ML estimates for real and hypothetical materials (not calculations).

Li2Cr4Mo3C3 (No. 63) / ML-DFT-r2SCAN / ε2^inter(5 eV) 10.4
Ca8ZnCu2Ag4F21 (No. 12) / ML-DFT-r2SCAN / ε2^inter(5 eV) 0.654
TaNb2Ga2Tc2B2O8 (No. 146) / ML-DFT-r2SCAN / ε2^inter(5 eV) 4.61
Ca8CoSi13Ni4Ir (P4/mmm) / ML-DFT-r2SCAN / ε2^inter(5 eV) 7.77
ScAuSb2 (No. 8) / ML-DFT-r2SCAN / ε2^inter(5 eV) 6.79
Hf2InIr (P4/mmm) / ML-DFT-r2SCAN / ε2^inter(5 eV) 13.1
Zr4Sc8Co3Ru (P4/mmm) / ML-DFT-r2SCAN / ε2^inter(5 eV) 7.71
CoCuGa2 (No. 166) / ML-DFT-r2SCAN / ε2^inter(5 eV) 11.8
Y7Ru6B8 (P6/m) / ML-DFT-r2SCAN / ε2^inter(5 eV) 8.21
ZrPd14Au (No. 123) / ML-DFT-r2SCAN / ε2^inter(5 eV) 5.98
ZnIn2Sn (No. 99) / ML-DFT-r2SCAN / ε2^inter(5 eV) 1.14
Mg14GeBi (No. 187) / ML-DFT-r2SCAN / ε2^inter(5 eV) 1.13
Zr2Sc2TaTe2 (No. 107) / ML-DFT-r2SCAN / ε2^inter(5 eV) 9.8
TmCuP2 (No. 129) / ML-DFT-r2SCAN / ε2^inter(5 eV) 9.5
La5SiGeAs2 (No. 26) / ML-r2SCAN+rVV10 / ε2^inter(5 eV) 8.7
YNiC2 (Amm2) / ML-DFT-r2SCAN / ε2^inter(5 eV) 5.58
Tl8AgAl2 (C2/m) / ML-DFT-r2SCAN / ε2^inter(5 eV) 2.29
LaMgZr3Fe2 (No. 38) / ML-DFT-r2SCAN / ε2^inter(5 eV) 7.00
Zr2PdAu (No. 123) / ML-DFT-r2SCAN / ε2^inter(5 eV) 10.0
Sr4Al3Zn10Ag3 (No. 107) / ML-DFT-r2SCAN / ε2^inter(5 eV) 3.77
Nb7V7Zn7Ni3Ru2 (No. 2) / ML-DFT-r2SCAN / ε2^inter(5 eV) 10.0
Hf3NbN2 (No. 38) / ML-DFT-r2SCAN / ε2^inter(5 eV) 7.79
ordered Ti1.5Zr0.5Mn (No. 123) / ML-DFT-r2SCAN / ε2^inter(5 eV) 9.0
Ti3Zn2GaFe2 (P4/mmm) / ML-DFT-r2SCAN / ε2^inter(5 eV) 8.9
PtGe2P (No. 25) / ML-DFT-r2SCAN / ε2^inter(5 eV) 12.0
BaPtF (No. 11) / ML-r2SCAN+rVV10 / ε2^inter(5 eV) 3.50
Ti4AlGeN2 (No. 187) / ML-DFT-r2SCAN / ε2^inter(5 eV) 11.0
Ba9MgIn3GaO8 (No. 6) / ML-DFT-r2SCAN / ε2^inter(5 eV) 3.17
La4AsP3 (Cmmm) / ML-DFT-r2SCAN / ε2^inter(5 eV) 8.06
In3Pt8Au (R3m) / ML-DFT-r2SCAN / ε2^inter(5 eV) 6.53
Ba2Al (No. 62) / ML-DFT-r2SCAN / ε2^inter(5 eV) 3.11
Mg2NiSnN (No. 123) / ML-DFT-r2SCAN / ε2^inter(5 eV) 7.05